Calculated results with some random noise added

## BeO (space group P63mc), interstitial He diffusion, wurtzite, charge 0
approximate r2SCAN results
migration barrier (along [0 0 1]): 2.15 eV

## GaSb (space group F-43m), interstitial N diffusion, zinc-blende, charge 0, unpaired electrons: 1
approximate HSE06 results
remark: The search reached its limit of time before it had tried every likely hop, so a lower path is likelier than usual; The final single points moved r2SCAN's barrier by +0.23 eV, so it depends on the k-points, or on which electronic state a run finds
energy barrier for diffusion (excluding formation) (in all three dimensions): 0.38 eV

## AlAs, Be on the Al site paired with a Al vacancy carrying total charge -4, zinc-blende
approximate r2SCAN results
remark: The guest and the vacancy have formal charges of one sign, so they may repel, and be kept together only by the definition
migration barrier (in all three dimensions): 1.63 eV

## α-Al2O3, substitutional Ge on the Al sublattice paired with Zr at an Al site
approximate HSE06 results
binding energy (positive if they attract) (Ge_Al(-1) + Zr_Al(+1) → Ge_Al–Zr_Al(0)): 1.44 eV

## ferroelectric orthorhombic HfO2, La-on-Hf substitution as a nearest neighbour of a vacant O site
approximate HSE06 results
association energy for La_Hf(-1) + v_O(0) → La_Hf–v_O(-1): 0.47 eV

## wurtzite AlN (space group P63mc), C on the N sublattice adjacent to substitutional C on the N site
approximate HSE06 results
binding energy (positive if they attract) (between neutral defects): 0.66 eV

## wurtzite GaN, Zn interstitial in the +2 charge state
approximate HSE06 results
diffusion barrier (within the (0 0 1) plane): 1.33 eV

## molybdenite (MoS2) (space group P63/mmc), 1NN complex of the N-on-S substitution with the N_S substitutional defect
approximate HSE06 results
energy gain upon N_S(0) + N_S(0) → N_S–N_S(0): 0.09 eV

## 4H-SiC, Cl on the C sublattice paired with substitutional Mg on the Si site at nearest-neighbour distance
approximate HSE06 results
remark: at or just beyond a band edge in HSE06
ε(+2/+1) measured down from the conduction band edge: 2.98 eV

## tetragonal SrTiO3, single Sr vacancy with La at a site normally held by Sr as its nearest neighbour
approximate HSE06 results
remark: sensitive to the host's soft mode; the perfect host can distort, which the reference lacks; La_Sr–v_Sr(+1) has rearranged away from the named sites; the host may rearrange around La_Sr–v_Sr(+1); the host may rearrange around v_Sr(0)
binding energy of the pair in charge state +1: -0.14 eV

## In2O3 (space group Ia-3), migration of interstitial Pd, bixbyite, charge +2, unpaired electrons: 2
approximate r2SCAN results
remark: The lowest form's or the saddle's largest moves, in the smaller cell and then in HSE06, add up to over 0.8 Å, so HSE06's value is less sure; If the spin changes on the way, to 0 unpaired electrons, the barrier in r2SCAN could be as low as 1.35 eV; If the spin changes on the way, to 0 unpaired electrons, the barrier in HSE06 could be as low as 1.25 eV
migration barrier (in all three dimensions): 1.99 eV

## zinc-blende GaAs (space group F-43m), In_Ga-V_Ga complex
approximate HSE06 results
remark: In_Ga–v_Ga can rearrange into a lower defect; v_Ga can rearrange into a lower defect
energy lowering upon pairing, In_Ga(0) + v_Ga(-3) → In_Ga–v_Ga(-3): 0.34 eV